A fitted model's guesses (not simulated directly):

[ML-r2SCAN+rVV10] ScSe(100) grown on Sr3BiN(110), coincidence cell 2 (remark: this method failed a lab check): work of separation W_sep = 0.46 J/m2
[ML-r2SCAN+rVV10] V3Sb(111) grown on NiAs(10-11), coincidence cell 3 (remark: this method failed a lab check): work of separation W_sep = 4.02 J/m2
[ML-r2SCAN+rVV10] RbF(100) grown on Ba2ZrO4(001) (remark: this method failed a lab check): work of separation W_sep = 0.64 J/m2
[ML-r2SCAN+rVV10] Pnma PtSi(101) on P42/n Zr3Ge(100) (remark: this method failed a lab check): work of separation W_sep = 3.81 J/m2
[ML-r2SCAN+rVV10] TaSe3(10-1) grown on Zr2Ni(110) (remark: this method failed a lab check): work of separation W_sep = 2.76 J/m2
[ML-r2SCAN+rVV10] Te(10-10) grown on SiC(110) [F-43m], coincidence cell 3 (remark: this method failed a lab check): work of separation W_sep = 1.32 J/m2
[ML-r2SCAN+rVV10] Al(111) grown on ZnAl2O4(110) (remark: this method failed a lab check): work of separation W_sep = 1.50 J/m2
[ML-r2SCAN+rVV10] Mg2Ge(110) grown on Ge(110) (remark: this method failed a lab check): work of separation W_sep = 1.78 J/m2
[ML-r2SCAN+rVV10] GaP(100) grown on SnO2(101) (remark: this method failed a lab check): work of separation W_sep = 1.78 J/m2
[ML-r2SCAN+rVV10] AgCuS(001) grown on FeSe2(001) (remark: this method failed a lab check): work of separation W_sep = 1.05 J/m2
[ML-r2SCAN+rVV10] P63/mmc MoS2(0001) on P-6m2 TaN(11-20) (remark: this method failed a lab check): work of separation W_sep = 1.35 J/m2
[ML-r2SCAN+rVV10] cubic BN(111)B grown on BiO2(100) (remark: this method failed a lab check): work of separation W_sep = 1.87 J/m2